{"formula": "Mg₃Sr₃P₁₂N₁₆O₁₂", "sg": "P3̄, No. 147", "case": "N antisite on the O site (NO)", "xc": "ML-DD-RSH-CAM", "remark": "further charges may be stable", "ε(0/−) − Ev [eV]": 2.6}
{"formula": "Ta₃K₃Si₂O₁₃", "sg": "P6̄2m, No. 189", "case": "Fe incorporated on the K sublattice (FeK)", "xc": "ML-r2SCAN with HSE06 band edges", "remark": "further charges may be stable", "ε(0/−) − Ev [eV]": 4.5}
{"formula": "Mg₂Ge₃O₈", "sg": "C2/m, No. 12", "case": "N incorporated on the O sublattice (NO)", "xc": "ML-r2SCAN with HSE06 band edges", "remark": "further charges may be stable", "ε(0/−) − Ev [eV]": 2.5}
{"formula": "CrVO4-type indium vanadate", "case": "Sn incorporated on the In sublattice (Sn_{In})", "xc": "ML-r2SCAN with HSE06 band edges", "remark": "further charges may be stable", "ε(0/−) − Ev [eV]": 4.1}
{"formula": "CaCuAs (calcium copper arsenide)", "sg": "P6₃/mmc, No. 194", "case": "Ge incorporated on the As sublattice (GeAs)", "xc": "ML-HSE06", "remark": "further charges may be stable", "ε(0/−) − Ev [eV]": 0.0}
{"formula": "CaZrV₂O₈ (calcium zirconium vanadium oxide)", "sg": "I4̄m2, No. 119", "case": "N incorporated on the O sublattice (N_{O})", "xc": "ML-HSE06", "remark": "further charges may be stable", "ε(0/−) − Ev [eV]": 2.0}
{"formula": "Mg₅Se₃S₂", "sg": "C2, No. 5", "case": "missing S atom (VS)", "xc": "ML-HSE06", "remark": "further charges may be stable", "ε(0/−) − Ev [eV]": 3.9}
{"formula": "C₁₁H₉N₃O₂S", "sg": "P2₁, No. 4", "case": "N antisite on the H site (NH)", "xc": "ML-DD-RSH-CAM", "remark": "further charges may be stable", "ε(0/−) − Ev [eV]": 3.9}